Estimates from a network trained on simulations for possibly hypothetical materials

crystal  space group  system  method  remark  result
AlGaN2(0001)/CrGe interface  -  -  ML-r2SCAN with HSE06 band edges  this method failed a lab check  electron barrier 1.7 eV
a-Zn32Hf14.4O39.7N14  -  -  ML-r2SCAN+rVV10  a learned potential made the glass  density 7.2 g/cm³
PbZr0.25Ge0.75O3/SrHf0.25Ge0.75O3 on KTa0.5Nb0.5O3(001)  -  -  an ML model of a dielectric-dependent hybrid + spin-orbit coupling  this method failed a lab check  electron barrier from the first layer into the second 0.5 eV
I-42d AgInSe2(110) on P63/mmc NiSb(0001)  -  -  ML-r2SCAN+rVV10  this method failed a lab check  work of separation 1.8 J/m²
orthorhombic Sc2Cr3O12  C222  -  ML-r2SCAN  -  energy of formation -2.4 eV per atom
BaFeSn  P4/nmm  (001) surface  ML-r2SCAN  -  surface energy 0.2 J/m²
Bi2GeTe4(0001) [R-3m]/Ga2AsP(100) [P-4m2] [zincblende (110)], fit 2  -  -  ML-r2SCAN+rVV10 with HSE06 band edges  -  valence offset (film less substrate) -0.2 eV
(100)-oriented triclinic Li5Co3O8 surface  P1  -  ML-r2SCAN+U  -  surface energy 1.1 J/m²
InGaAs2(001)/ScP interface  -  -  ML-r2SCAN  -  interface energy 0.6 J/m²
YF3(101) [Pnma]/MoTe2(0001) [P6_3/mmc]  -  -  ML-r2SCAN+rVV10 with HSE06 band edges  -  valence offset (film less substrate) -5.7 eV
tetragonal Ba3Al2O6  I4/mmm  -  ML-r2SCAN  -  hole mass 1.3 m_e
rhombohedral Ba7Th(BO3)6  R-3  temperature: 300 K  ML-r2SCAN  -  isotopically pure lattice thermal conductivity 0.8 W/(m K)